Approximate values from a learned model

compound  theory  remark  elastic modulus [GPa]
glassy (ZnO)₀.₆₆₃(SnO₂)₀.₂₈₄(Nb₂O₅)₀.₀₅₃  ML-r2SCAN+rVV10  a learned potential made the glass  105
amorphous La67N23Hf10 oxide  ML-r2SCAN+rVV10  a learned potential made the glass  81
amorphous Al53Te36Se11  ML-r2SCAN+rVV10  a learned potential made the glass  42.4
amorphous Ag48Zn29Ba23 oxide  ML-r2SCAN+rVV10  a learned potential made the glass  52.5
amorphous Sb12Ge25Te21Se42  ML-r2SCAN+rVV10  a learned potential made the glass  19.5
glassy Si₄₇B₂₅C₂₈ (at.%, 2.098 g/cm3)  ML-r2SCAN+rVV10  a learned potential made the glass  130
glassy (Nb₂O₅)₀.₇₃₉(HfO₂)₀.₂₆₁  ML-r2SCAN+rVV10  a learned potential made the glass  73
glassy (Ta₂O₅)₀.₃₆₁(ZnO)₀.₄₉₆(Nb₂O₅)₀.₁₄₃  ML-r2SCAN+rVV10  a learned potential made the glass  87
glassy (In₂O₃)₀.₂₀₄(SnO₂)₀.₄₀₈(Ga₂O₃)₀.₂₀₄(SiO₂)₀.₁₈₃  ML-r2SCAN+rVV10  a learned potential made the glass  110
glassy (Al₂O₃)₀.₃₆₇(SiO₂)₀.₅₆₁(Sc₂O₃)₀.₀₇₂  ML-r2SCAN+rVV10  a learned potential made the glass  103
melt-quenched amorphous Zr₅₀Nb₂₉Lu₁₅Ni₆  ML-r2SCAN meta-GGA  a learned potential made the glass; the modulus is about 15% above a fully relaxed glass's  66
glassy (TiO₂)₀.₅₃₈(ZrO₂)₀.₃₆₃(Ta₂O₅)₀.₀₉₉  ML-r2SCAN+rVV10  a learned potential made the glass  121
glassy (ZrO₂)₀.₇₁(Al₂O₃)₀.₂₁₉(Nb₂O₅)₀.₀₇₁  ML-r2SCAN+rVV10  a learned potential made the glass  138
amorphous W45Zr28Al27  ML-r2SCAN meta-GGA  a learned potential made the glass; the modulus is about 15% above a fully relaxed glass's  143
glassy (SiO₂)₀.₇₆₅(B₂O₃)₀.₁₂₃(Al₂O₃)₀.₀₆₂(Na₂O)₀.₀₄₉  ML-r2SCAN+rVV10  a learned potential made the glass  55
glassy (HfO₂)₀.₈₁(Sc₂O₃)₀.₁₉  ML-r2SCAN+rVV10  a learned potential made the glass  147
glassy Ge₂₇Te₈Se₆₅  ML-r2SCAN+rVV10  a learned potential made the glass  14.3
amorphous P18Ga17Te65  ML-r2SCAN+rVV10  a learned potential made the glass  23.0
glassy P₂O₅  ML-r2SCAN+rVV10  a learned potential made the glass  55
amorphous Si75Ba16Ca9 oxide  ML-r2SCAN+rVV10  a learned potential made the glass  58
amorphous Al40Si31La29 oxynitride with 17% N  ML-r2SCAN+rVV10  a learned potential made the glass  103
glassy Sb₁₄P₁₂Se₄S₇₀  ML-r2SCAN+rVV10  a learned potential made the glass  14.5
glassy Sr₁₇Te₈Se₇₅  ML-r2SCAN+rVV10  a learned potential made the glass  18.9
glassy P₁₆C₁₃N₇₁  ML-r2SCAN meta-GGA  a learned potential made the glass; the modulus is about 15% above a fully relaxed glass's  64
amorphous Fe71Co24Y5 oxynitride with 65% N  ML-r2SCAN+rVV10  a learned potential made the glass  118
glassy W₂₇N₄₇H₂₆ (2.374 g/cm3)  ML-r2SCAN+rVV10  a learned potential made the glass  182
melt-quenched amorphous Al₉₃C₇ (2.266 g/cm3)  ML-r2SCAN+rVV10  a learned potential made the glass  103
glassy Ge₁₉Te₁₆Se₆₅  ML-r2SCAN+rVV10  a learned potential made the glass  14.4
glassy Al₂₃P₂₅Se₅₂  ML-r2SCAN+rVV10  a learned potential made the glass  30.5
glassy Si₀.₅₆La₀.₂₈Zr₀.₁₆O₁.₀₇N₀.₅₂₇  ML-r2SCAN+rVV10  a learned potential made the glass  105
amorphous Ti72Al17Zr11 oxide  ML-r2SCAN+rVV10  a learned potential made the glass  132
glassy Ag₂₁Ge₉Te₂₇S₄₃  ML-r2SCAN+rVV10  a learned potential made the glass  28.3